{"formula": "Si0.53B0.47O1.54N0.15 glass", "xc": "ML-r2SCAN+rVV10", "remark": "a learned potential made the glass", "energy of formation [eV/atom]": -2.58}
{"formula": "amorphous Co57P26Ni17", "xc": "ML-r2SCAN", "remark": "a learned potential made the glass", "energy of formation [eV/atom]": -0.20}
{"formula": "amorphous Ga54Zn26In20 oxide", "xc": "ML-r2SCAN+rVV10", "remark": "a learned potential made the glass", "energy of formation [eV/atom]": -1.86}
{"formula": "SnO2-Ga2O3-Al2O3 glass (molar ratio 67.5:24.5:7.9)", "xc": "ML-r2SCAN+rVV10", "remark": "a learned potential made the glass", "energy of formation [eV/atom]": -1.98}
{"formula": "La2O3-SiO2 glass (molar ratio 50.4:49.6)", "xc": "ML-r2SCAN+rVV10", "remark": "a learned potential made the glass", "energy of formation [eV/atom]": -3.55}
{"formula": "B43Si57 glass (2.196 g/cm3)", "xc": "ML-r2SCAN+rVV10", "remark": "a learned potential made the glass", "energy of formation [eV/atom]": 0.34}
{"formula": "non-crystalline Fe87W8Hf5", "xc": "ML-r2SCAN", "remark": "a learned potential made the glass", "energy of formation [eV/atom]": 0.18}
{"formula": "amorphous Ge13Se60Te27", "xc": "ML-r2SCAN+rVV10", "remark": "a learned potential made the glass", "energy of formation [eV/atom]": -0.02}
{"formula": "Al2O3-Na2O glass (molar ratio 72:28)", "xc": "ML-r2SCAN+rVV10", "remark": "a learned potential made the glass", "energy of formation [eV/atom]": -3.01}
{"formula": "amorphous Hf64Co36 oxynitride with 25% N", "xc": "ML-r2SCAN+rVV10", "remark": "a learned potential made the glass", "energy of formation [eV/atom]": -2.69}
{"formula": "amorphous Ag39Ge7Te54", "xc": "ML-r2SCAN+rVV10", "remark": "a learned potential made the glass", "energy of formation [eV/atom]": 0.01}
{"formula": "Ge53Se29Ga10Sb8 glass", "xc": "ML-r2SCAN+rVV10", "remark": "a learned potential made the glass", "energy of formation [eV/atom]": -0.06}
{"formula": "amorphous Sb37Ag27Se36", "xc": "ML-r2SCAN+rVV10", "remark": "a learned potential made the glass", "energy of formation [eV/atom]": -0.05}
{"formula": "SrO-HfO2-Al2O3-Nb2O5 glass (molar ratio 47.6:33.3:14.3:4.8)", "xc": "ML-r2SCAN+rVV10", "remark": "a learned potential made the glass", "energy of formation [eV/atom]": -3.39}
{"formula": "amorphous Si92In8 oxide", "xc": "ML-r2SCAN+rVV10", "remark": "a learned potential made the glass", "energy of formation [eV/atom]": -2.86}
{"formula": "P74N22Ti4 glass", "xc": "ML-r2SCAN", "remark": "a learned potential made the glass", "energy of formation [eV/atom]": -0.26}
{"formula": "ZnO-SiO2-In2O3 glass (molar ratio 63:26.5:10.5)", "xc": "ML-r2SCAN+rVV10", "remark": "a learned potential made the glass", "energy of formation [eV/atom]": -2.03}
{"formula": "amorphous Sb50Ga13Si5S32", "xc": "ML-r2SCAN+rVV10", "remark": "a learned potential made the glass", "energy of formation [eV/atom]": -0.21}
{"formula": "non-crystalline Co72B18Zr10", "xc": "ML-r2SCAN", "remark": "a learned potential made the glass", "energy of formation [eV/atom]": -0.05}
{"formula": "non-crystalline Hf66Ti34", "xc": "ML-r2SCAN", "remark": "a learned potential made the glass", "energy of formation [eV/atom]": 0.11}
{"formula": "non-crystalline Fe76Zr10Si7P7", "xc": "ML-r2SCAN", "remark": "a learned potential made the glass", "energy of formation [eV/atom]": -0.10}
{"formula": "amorphous Fe86Bi14 oxide", "xc": "ML-r2SCAN+rVV10", "remark": "a learned potential made the glass", "energy of formation [eV/atom]": -1.88}
{"formula": "amorphous Te67Zn33 oxide", "xc": "ML-r2SCAN+rVV10", "remark": "a learned potential made the glass", "energy of formation [eV/atom]": -1.23}
{"formula": "amorphous W85B8Si7", "xc": "ML-r2SCAN", "remark": "a learned potential made the glass", "energy of formation [eV/atom]": 0.29}